crystal & space group & method & elastic modulus c13 [GPa] \\
\hline
PrSrCuGe2Si & Fmmm, orthorhombic & ML-DFT (r2SCAN) & 41 \\
Sn2Au2B & Immm & ML-DFT (r2SCAN) & 58 \\
Y3BeN & C2/m, monoclinic & ML-DFT (r2SCAN) & 39 \\
Rb2Al2Ge3O10 & Fdd2, orthorhombic & ML-DFT (r2SCAN) & 18 \\
Mg6Nb5Rh & Immm, orthorhombic & ML-DFT (r2SCAN) & 63 \\
Ti3AsC4 & Immm, orthorhombic & ML-DFT (r2SCAN) & 126 \\
YRuSiN & P4/nmm, tetragonal & ML-DFT (r2SCAN) & 125 \\
ScPt2Sn7 & R3m & ML-DFT (r2SCAN) & 60 \\
SnSc2TeO8 & Cmmm, orthorhombic & ML-r²SCAN+U & 129 \\
TmRu2Ga2 & P-6c2 & ML-DFT (r2SCAN) & 115 \\
Hf21In14Ga9SbPt9 & P4mm, tetragonal & ML-DFT (r2SCAN) & 90 \\
HoAgSn & P-62m, hexagonal & ML-DFT (r2SCAN) & 59 \\
K2Na(NH2)3 & P42/m, tetragonal & ML-DFT (r2SCAN) & 9 \\
Sr3Ga2 & C2/c, monoclinic & ML-DFT (r2SCAN) & 19 \\
CaPd2GeSb & P21/m, monoclinic & ML-DFT (r2SCAN) & 84 \\
LaMn3Sn4F18 & I-4m2, tetragonal & ML-r²SCAN+U & 33 \\
NbRh2Al2 & I4/mmm & ML-DFT (r2SCAN) & 150 \\
Ba2TiAs7N4 & P-4m2, tetragonal & ML-DFT (r2SCAN) & 24 \\
Ta15NbGe3N & C2/m & ML-DFT (r2SCAN) & 157 \\
Mg7In2Ga & P3m1 & ML-DFT (r2SCAN) & 25 \\
La2ORh4Nd3 & P-4m2, tetragonal & ML-DFT (r2SCAN) & 78 \\
Hf28Sc2Zn7Pd7C17 & P63/mmc & ML-DFT (r2SCAN) & 91 \\
Ba2LuCu4O8 & Cmmm & ML-DFT (r2SCAN) & 58 \\
GdScGa6 & P4/nmm, tetragonal & ML-DFT (r2SCAN) & 51 \\
NaZnNiF6 & C2/c, monoclinic & ML-r²SCAN+U & 34 \\
Nb2Ni9Ge & P-42m, tetragonal & ML-DFT (r2SCAN) & 179 \\
ScLa2As3 & Imma, orthorhombic & ML-DFT (r2SCAN) & 52 \\
YbAu2O4Br & P4/mmm, tetragonal & ML-DFT (r2SCAN) & 52 \\
Sm2Ni2In & Cmmm & ML-DFT (r2SCAN) & 67 \\
Cr2ZrAgN & P4/mmm, tetragonal & ML-DFT (r2SCAN) & 76 \\
Ti4FeGd2Se & P-3m1 & ML-DFT (r2SCAN) & 53 \\
Cs2AsSe4 & C2/m & ML-r²SCAN+rVV10 & 9 \\